Estimates, from a fitted model

For each compound: ML-estimated average volume per atom [Å³]; ML-estimated indentation hardness [gigapascals]; ML-estimated thermal conductivity λ [W/(m K)]; ML-estimated enthalpy of formation [eV per atom]
Sr2AgSO6: 13.9, 4.9, 2.26, -2.17
BaCr2Sn2: 26, 2.5, 3.02, -0.28
Sr3Tl2O6: 15.8, 4.3, 1.73, -2.09
BeP2H12N2O8I2: 12.1, 1.2, 1.07, -1.27
Na2V18O39: 11.8, 8, 2.53, -2.47
RbYZnSe3: 28, 1.7, 1.22, -1.62
HoGa3(BiO3)4: 14.2, 5.5, 1.27, -1.92
Nd3PtGaSe7: 24, 3.9, 0.81, -1.56
Mn3Fe2Cu2Te2O5 (No. 139): 14.4, 3.6, 4.87, -1.24
NaK6MnPb6Cl21: 29, 0.45, 0.50, -1.65
Ta(SeCl)2: 24, 1.8, 2.03, -1.08
Sr3Pb5: 33, 1.2, 9.4, -0.54
KFeSi0.75Pt0.25O4: 14.2, 6.1, 2.92, -2.19
VH7N2C6BrO3 (P21/c): 11.7, 2.0, 2.07, -0.44
SrSe2Au2: 25, 1.0, 1.52, -0.86
CoSiTe4N4F3: 20, 2.9, 1.97, -0.57
N8O20Pd3SeZr2: 14.4, 2.6, 2.12, -0.80
BaCrCO4: 13.8, 5.2, 2.24, -2.41
V2W4.95Ru0.05: 15.3, 6.3, 91, -0.05
RbAlBr4: 36, 0.48, 0.495, -1.69
RhNbF6: 14.6, 3.4, 2.01, -2.58
KFe(SeO4)2: 14.8, 3.5, 2.76, -1.21
KNaZn2Si4O10F2: 12.8, 6.7, 1.94, -2.87
TbFe10As2: 13.4, 6.3, 8.9, -0.21
Ca2Ge9Rh3: 18.4, 5.4, 7.2, -0.51
NiSiH8O4F6: 9.0, 2.4, 1.97, -1.83
Eu3KIr2O9: 13.2, 9, 3.69, -2.31
RbEr2Ag3Se5: 25, 1.3, 0.64, -1.23
RuSnIr: 17.1, 5.6, 13.8, -0.08
Cr6PbN22S22 (No. 2): 19.3, 1.8, 2.70, 0.21
Ba2YCo2Se2O2: 20, 4.3, 1.83, -2.05
GaHRhF5: 11.5, 4.6, 2.56, -2.13